Surrogate-model predictions for possibly hypothetical materials (not calculations).

ML-RPBE predicts that the CaRh2P4(1 0 0) surface (Pnma) has a RPBE adsorption energy of CO of -0.9 eV.
ML-r²SCAN predicts that Li5Ag2H5O8 (P-1) (at 300 K) has a kL (no isotope scattering) of 3 W m⁻¹ K⁻¹.